Surrogate-model predictions

2H-MoS2 (space group P63/mmc, #194), potassium incorporated on the molybdenum sublattice neighboring tungsten incorporated on the molybdenum sublattice; ML-predicted DFT-HSE06; binding energy Eb for (K_Mo–W_Mo)^{0} from K_Mo^{0} + W_Mo^{0} (positive if bound): 0.18 eV